# Output of a DFT surrogate (not calculations)

According to ML-r²SCAN+rVV10 with HSE06 band edges, monolayer ZrNCl on Pb(100) (remark: this method failed a lab check) has an n-type Schottky barrier height of 0.17 eV. According to ML-r²SCAN+rVV10 with HSE06 band edges, 1L-SnSe on a TaS2 electrode (remark: this method failed a lab check) has an n-type Schottky barrier height of 1.57 eV. At the ML-r²SCAN+rVV10 with HSE06 band edges level, 1L-MoTe2 on a Ni(110) electrode (remark: this method failed a lab check) shows an n-type Schottky barrier height of 0.68 eV. At the ML-r²SCAN+rVV10 with HSE06 band edges level, 1L-α-In2Se3 (octahedral In down) on a graphite electrode (remark: this method failed a lab check) shows an n-type Schottky barrier height of -0.17 eV. According to ML-r²SCAN+rVV10 with HSE06 band edges, 1L-MoSSe (S side down) on a HfTe2 electrode (remark: this method failed a lab check) has an n-type Schottky barrier height of 0.50 eV. At the ML-r²SCAN+rVV10 with HSE06 band edges level, 1L-h-BN on a HfTe2 electrode (remark: this method failed a lab check) shows an n-type Schottky barrier height of 3.75 eV. According to ML-r²SCAN+rVV10 with HSE06 band edges, 1L-MoSSe (Se side down) on a Ti(10-11) electrode (remark: this method failed a lab check) has an n-type Schottky barrier height of 0.94 eV. According to ML-r²SCAN+rVV10 with HSE06 band edges, 1L-MoS2 on an In(101) electrode (remark: this method failed a lab check) has an n-type Schottky barrier height of 0.24 eV. According to ML-r²SCAN+rVV10 with HSE06 band edges, monolayer Bi2Se3 on Pb(100) (remark: this method failed a lab check) has an n-type Schottky barrier height of -0.82 eV. According to ML-r²SCAN+rVV10 with HSE06 band edges, monolayer antimonene on TiSe2 (remark: this method failed a lab check) has an n-type Schottky barrier height of 1.59 eV. According to ML-r²SCAN+rVV10 with HSE06 band edges, monolayer SnSe on TiN(100) (remark: this method failed a lab check) has an n-type Schottky barrier height of 0.09 eV. According to ML-r²SCAN+rVV10 with HSE06 band edges, monolayer HfSe2 on ZrN(100) (remark: this method failed a lab check) has an n-type Schottky barrier height of 0.13 eV.